Rough figures, taken from calculations and perturbed at random.

This section concerns O_As at the AlAs/GaAs(001) interface (1.56×10¹⁴/cm²) (remark: a nearly equal site gives another shift), whose energy relative to the main interface site (in place of As, in the second atomic layer of AlAs) in approximate HSE06 is about -0.01 eV.
With exchange and correlation described by approximate r2SCAN, the segregation energy (from the interior of Si) for Na (interstitial) at the boundary between the Si₀.₅Ge₀.₅ layer and the underlying Si(110) (0.6×10¹⁴/cm²) (remark: the alloy is an ordered stand-in) is -0.32 eV.
For a system consisting of a pair made of Zr at the Al position and C at the O position (Zr(Al)–C(O)) in α-aluminium oxide (remark: C_O–Zr_Al(+7) has rearranged away from the named sites; C_O–Zr_Al(+7) may not be converged; the host may rearrange around C_O–Zr_Al(+7)), the approximate r2SCAN metastable transition level above valence band (+7/+6) is about 0.01 eV.
For a pair made of a K interstitial defect and Hf at the Si position (Kᵢ–Hf(Si)) in α-quartz silicon dioxide (remark: the host may rearrange around Hf_Si–K_i(-1); the host may rearrange around K_i(-1)), the approximate HSE06 binding energy (positive if they attract) (Hf_Si(0) + K_i(-1) → Hf_Si–K_i(-1)) is 0.88 eV.
For P63mc ZnS(0001)A [4H polytype] on R-3m SnSb2Te4(0001), we find the approximate r²SCAN+rVV10 with HSE06 band edges valence offset (film less substrate) to be -2.05 eV.
We consider a pair made of Y at the Hf position and Al at the Zr position (Y(Hf)–Al(Zr)) in ordered Hf₀.₅Zr₀.₅O₂ (Pc, no. 7, ordered alloy), for which the approximate HSE06 metastable transition level below conduction band (-1/-2) is 4.3 eV.
The table lists the approximate HSE06 top of the highest hop in which the guest moves for vacancy-assisted diffusion of substitutional N on O sites in beryllia (P6₃mc, no. 186, wurtzite, singly positive) as about 2.02 eV.
With exchange and correlation described by approximate HSE06 + SOC, the shift of the electron barrier for As for Ge in the film (site 3, with 5 Ti and 2 Ge as neighbours) at a contact of amorphous Ti0.50(Si,Ge)0.50 on Si0.5Ge0.5, sample 3 is about 0.23 eV.
The approximate r2SCAN result for the migration barrier (in all three dimensions) of vacancy-assisted diffusion of substitutional Mo on Ti sites in titanium disilicide (Fddd, no. 70, C54) (remark: In r2SCAN the search met a form with two or more host atoms on other elements' sites, 1.2 eV under the path's top) is 5.29 eV.
Next is P on Si's site in Si2N2O (Cmc21) (remark: some electrons of P_Si(-3) may be the host's own), where approximate PBE0 puts the transition level above valence band (-1/-3) at 6.00 eV.
Approximate HSE06 puts the transition level below conduction band (+1/0) for a pair made of a H interstitial defect and the Be vacancy (Hᵢ–V(Be)) in wurtzite beryllia (P6₃mc, no. 186) at 8.8 eV.
We report the approximate r²SCAN+rVV10 work of separation for P-3m1 HfS2(0001) on Fm-3m SrF2(111) as about 0.0 J/m².
